Q: What does ML-HSE give for Sc3Mg3N5 in P6_3/mmc?
A: The estimated E_gap is 1.7 eV.

Task: estimate the ML-HSE result for ScPt2 in I41/amd.
Answer: estimated E_gap 0.0 eV